| crystal | space group | system | method | remark | result |
|---|---|---|---|---|---|
| Fm-3m VH2(111) on F-43m ZnS(110) | - | - | ML-r2SCAN+rVV10 with HSE06 band edges | this method failed a lab check | electron injection barrier 1.3 eV |
| Cu2MgO4 | No. 88 | O-site N | ML-HSE06 hybrid DFT | further charges may be stable | charge-state transition level (+/0) referenced to the VBM 1.1 eV |
| InGaP2 (001)–Zr5Te4 interface | - | - | ML-r2SCAN meta-GGA | - | interface energy 0.0 J m⁻² |
| Tl (0001) on Si3N4 (10−10) (β-silicon nitride structure) | - | - | ML-r2SCAN+rVV10 with HSE06 band edges | - | electron injection barrier 3.6 eV |